Predictions of a model fitted to DFT for real and hypothetical materials:

ML-r²SCAN predicts that GaGeO<sub>10</sub>Ru<sub>2</sub>Sr<sub>2</sub>(1 0 0) surface [P-1, No. 2] has a surface formation energy of 0.9 J m⁻².
ML-r²SCAN predicts that NiAuSb [F-43m] has a modulus of elasticity in shear of 24 GPa.
ML-r²SCAN predicts that GeLi<sub>6</sub>SbSe<sub>2</sub> [I4/mmm, No. 139] has a ΔH<sub>f</sub> of -0.9 eV/atom.
ML-r2SCAN+U predicts that CrV3O9 [Cc] (remark: without LO-TO splitting) has a highest-frequency Γ mode without LO–TO splitting of 1026 cm-1.